Estimates for ideal, clean interfaces

Task: estimate the surrogate r2SCAN+rVV10 result for the Zr (0001)/SrO (110) interface (remark: this method failed a lab check: a work of adhesion's change between two substrates).
Answer: work of separation 2.4 J/m²